According to an ML model of a dielectric-dependent hybrid + SOC, β-Al0.5Ga1.5O3/β-Al0.75In0.5Ga0.75O3 on β-Al1.5Ga0.5O3(010) (remark: this method failed a lab check) has a conduction band offset E_c(β-Al0.75In0.5Ga0.75O3) − E_c(β-Al0.5Ga1.5O3) of -0.7 eV.
At the ML-r2SCAN+rVV10 level, monolayer TiS3 on Rh(111) shows a rigid work of separation of 2.4 J m-2.
At the ML-r2SCAN level, CaBi2O6 (space group #162) shows an effective mass of holes of 5 m_e.
According to ML-r2SCAN, Cu3V on top of a-Al2O3 (remark: a learned potential made the glass; this method failed a lab check) has an effective workfunction Φ_eff of 4.1 eV.
At the ML-r2SCAN level, Hf2Zr11N13 (space group #111) (remark: without LO-TO splitting) shows an ω_max(Γ) of 569 cm^-1.
According to ML-r2SCAN, crystalline Ag3Ni on top of a-ZrO2 (remark: a learned potential made the glass; this method failed a lab check) has an effective workfunction Φ_eff of 4.2 eV.
According to ML-r2SCAN with HSE06's shift, amorphous Zr55Ga38Si7 oxide (remark: a learned potential made the glass; this method failed a lab check) has an estimated Tauc band gap of 5.2 eV.
At the ML-r2SCAN level, Na5CuO2(OH)2 (space group #152) shows an ε_s of 7.